# A fitted model's guesses for real and hypothetical materials

Formula  Space group  Theory  Intensity reflection coefficient at 650 nm [%]
GaIr₂MgSc₂  Ibam  ML-r2SCAN  57.6
Hf₂MnNbSi₄Ru₂  P6/mmm  ML-r2SCAN  52.9